Output of a DFT surrogate for real and hypothetical materials (not simulated directly):

Calculations on vacancy-mediated O self-diffusion in InO3Sc (space group P4/n, tetragonal) (ion charge: -2, path: the easiest) with ML-HSE06 on a learned potential's paths yield a migration barrier of 0.72 eV.

Calculations on Ag2Ca3La (space group Pmc21, orthorhombic) with ML-DFT (r2SCAN) yield a shear modulus of 11.1 GPa.

Calculations on amorphous SiTaON (27.4 at.% Si, 7.7 at.% Ta, 46.7 at.% O and 18.2 at.% N) with ML-hybrid DFT (HSE06) (remark: a learned potential made the glass) yield an estimated gap with tail states of 3.39 eV.

With ML-r²SCAN with HSE06 band edges, we obtain for Li vacancy in Cs2LiYF6 (space group Fm-3m) (in the growth that favours it most) (remark: further charges may be stable) a formation energy with Fermi level in mid gap of -1.42 eV.